Compound; Symmetry; Method; Remark; Result
film of crystalline Pd₃TcC₄ on HfO₂; -; ML-r2SCAN; a learned potential made the glass; unrelaxed work of adhesion 1.6 J/m2
Cs3Mg2PaO6; P-3m1; ML-r2SCAN; -; electron effective mass m* 1.7 mₑ
Cu₃ZrO₄; C2; ML-r²SCAN and HSE06; -; high-frequency dielectric constant 5.6
NaAlO₂(011̄2) slab; R3̄m; ML-r2SCAN; -; surface energy per unit area 1.1 J/m2
Ag₂RbAsO₄(011) slab; P1; ML-r2SCAN; -; surface energy per unit area 0.4 J/m2
Sc₆Co₂Si; Immm; ML-r²SCAN, quasi-harmonic to first order; -; r2SCAN-calculated average linear thermal expansivity at room temperature 11 10⁻⁶/K
EuCrTeO₆; P3̄1c; ML-HSE06; -; high-frequency dielectric constant 4.1
Ra₆Sc₂Al₄O₁₅; Cc; ML-r2SCAN; -; static dielectric constant ε0 19